Task: estimate the ML model of a calculation of effective masses (r2SCAN on HSE06's structure, without spin-orbit coupling) result for orthorhombic SrCa2S3 [Immm].
Answer: mean hole mass 0.83 mₑ

Q: What does ML-r2SCAN meta-GGA give for monoclinic RbNaCaSn [C2]?
A: The hole mass is 1.96 m_e.

Task: estimate the ML-r2SCAN meta-GGA result for BaCa(BO3)F [Cm].
Answer: hole mass 2.88 m_e

Task: estimate the ML-r2SCAN meta-GGA result for tetragonal ordered Mg2Si0.5Ge0.5 [P4/mmm].
Answer: hole mass 0.37 m_e